# A fitted model's guesses for materials that may not exist

With ML-r2SCAN, we obtain for Ba6La6BRh5 (space group Cccm) an ωp of 1.63 eV.

Calculations on Al3Ga3SnBiPt4 (space group P-4m2) with ML-r2SCAN yield an ωp of 5.53 eV.

Calculations on NiRhSn4 (space group P4/mmm) with ML-r2SCAN yield an ωp of 5.39 eV.

Calculations on Y2Ni3IrGe4 (space group P-4m2) with ML-r2SCAN yield an ωp of 4.14 eV.